ML-r²SCAN+rVV10 predicts that the (101) facet of tetragonal Nb2O5 (diniobium pentoxide) (P41212) has an E_vac − E_VBM of 7.70 eV.
ML-HSE06 gives monoclinic Sr3HfO5 (P2/c) a predicted bandgap energy of 5.09 eV.
an ML model of the study of adsorption in HSE06 (starting from r²SCAN+rVV10's structures) gives the orthorhombic Ba3Cu2In3 (010) surface (Cmcm) a HSE06 adsorption energy of H of -0.36 eV.
ML-r²SCAN predicts that monoclinic Sr6K2Al4O15 (Cc) (remark: without LO-TO splitting) has a highest-frequency Γ mode without LO–TO splitting of 947 cm⁻¹.
ML-HSE06 predicts that the (10-11) surface of SrZr4N6 (P63/mmc) (from the bulk band edges) has an E_vac − E_VBM of 3.98 eV.
ML-r²SCAN gives the (010) facet of orthorhombic RaVO2(PO4) (Pca21) (from the bulk band edges) an E_vac − E_VBM of 6.91 eV.
ML-HSE06 predicts that an Al dopant on a Mg site (AlMg) in trigonal Mg2TeSe (P3m1) (remark: further charges may be stable) has a (+/0) thermodynamic transition level above the valence band edge of 2.64 eV.
ML-r²SCAN+rVV10 gives amorphous La2O3–TeO2–Sc2O3 (36.9 mol% La2O3, 58.2 mol% TeO2, 5 mol% Sc2O3) (remark: a learned potential made the glass) an energy of formation of -2.62 eV per atom.
ML-r²SCAN gives YZr5 (Cmmm) a Drude plasma energy ħΩ_p of 3.34 eV.
ML-r²SCAN+rVV10 gives amorphous As20Sb17Te63 (remark: a learned potential made the glass) a Young modulus of 20.3 GPa.
ML-r²SCAN gives orthorhombic LaC6N9 (lanthanum dicyanamide) (Cmcm) (temperature: 300) an isotope-pure κph at room temperature, averaged over directions (BTE, r2SCAN) of 1.37 W/(m·K).
ML-r²SCAN predicts that Zr3Cu4Si2 on SiGe(110) has an interface energy of 0.61 J/m2.
ML-r²SCAN predicts that the monoclinic KCoB3O6 (22-1) surface (Cc) has a surface energy of 0.55 J/m2.
an ML model of a learned potential predicts that amorphous Si4As41S55 (at.%) has a density of 2.93 g/cm3.
ML-r²SCAN gives the hexagonal SrNi2Pt3 (11-21) surface (P6/mmm) a surface energy of 1.64 J/m2.
an ML model of a dielectric-dependent hybrid with spin–orbit coupling gives the junction between SrZrxSn1−xO3 (x = 0.25) and KxAg1−xTaO3 (x = 0.5) grown on LaGa0.25Sc0.75O3(001) (remark: this method failed a lab check) a hole barrier from SrZr0.25Sn0.75O3 into K0.5Ag0.5TaO3 of -0.76 eV.
ML-r²SCAN+rVV10 with HSE06 band edges predicts that a Zr dopant on a Rb site (ZrRb) in cubic Rb2PaI6 (Fm-3m) (remark: further charges may be stable) has a (0/-) thermodynamic transition level above the valence band edge of 2.63 eV.
ML-r²SCAN+rVV10 predicts that bilayer SSe (remark: this method failed a lab check) has an interfacial work of separation of 0.275 J/m2.
ML-HSE06 predicts that hexagonal BaYO(BO3) (P-62m) has a predicted bandgap energy of 5.23 eV.
ML-r²SCAN+rVV10 predicts that monoclinic HgSbS2Br (C2/m) (remark: without LO-TO splitting) has a highest-frequency Γ mode without LO–TO splitting of 342 cm⁻¹.
ML-HSE06 gives Sb on Se's site in GeIrSe (P21) (remark: further charges may be stable) a (0/-) thermodynamic transition level above the valence band edge of 0.01 eV.
ML-r²SCAN predicts that PrRuGe (P4/nmm) has a Drude plasma energy ħΩ_p of 3.26 eV.
ML-r²SCAN+rVV10 predicts that a dilute Ag impurity in monoclinic Bi (elemental bismuth) (C2/m) has an impurity solution energy relative to its pure element of 0.72 eV.
ML-r²SCAN predicts that rhombohedral Y2PdO2N2 (R3m) has an incompressibility of 158 GPa.